Estimated by a model fitted to DFT

[ML-predicted HSE06] monoclinic HfO2, 1NN complex of substitutional Na on the Hf site with S on the O sublattice (remark: shallow levels aren't counted): +1/-1 level, VBM-referenced = 2.42 eV
[surrogate HSE06] Al2O3, C interstitial with charge 0, corundum: rate-limiting migration barrier = 2.8 eV
[surrogate HSE06] ZrO2 (P42/nmc), Mn_int [+3], tetragonal: migration barrier = 1.72 eV
[ML-HSE06] 4H-SiC (P63mc), Cl in place of one C atom next to a N atom occupying a C site: binding energy of the pair in charge state +2 = -0.07 eV
[ML-HSE06] β-Ga2O3 (C2/m), nearest-neighbor pair of interstitial Mn and substitutional Zr on the Ga sublattice: charge-conserving binding energy for Zr_Ga(+1) + Mn_i(+2) → Zr_Ga–Mn_i(+3) = -0.87 eV
[ML-estimated HSE06] α-quartz SiO2, Se on O's site next to interstitial Cu: neutral-state association energy = 0.7 eV